ML-r²SCAN with HSE06 band edges gives Pt2Sn3 on top of germanium (111) (remark: this method failed a lab check) an electron barrier height of 0.71 eV.

ML-r²SCAN+U gives Fe3Si4O12 [P-1, #2] an effective mass (holes) of 33 m₀.

ML-r²SCAN+rVV10 predicts that Fm-3m LiF(100) on P42/mnm SnO2(100) (remark: this method failed a lab check) has a work of separation of 0.61 J/m².

ML-r2SCAN meta-GGA gives Sr2LuSbO6 [P21/c] a shear modulus μ of 83 GPa.